Estimated by a model fitted to DFT

Calculations on Co(i) migration in 4H-SiC (space group P6_3mc) (q = +1) with estimated HSE06 hybrid DFT yield a migration barrier of 2.29 eV. With ML-predicted r2SCAN meta-GGA, we obtain for vacancy-mediated As diffusion on the O sublattice in monoclinic HfO2 (space group P2_1/c) (q = +1) a migration barrier of 2.93 eV.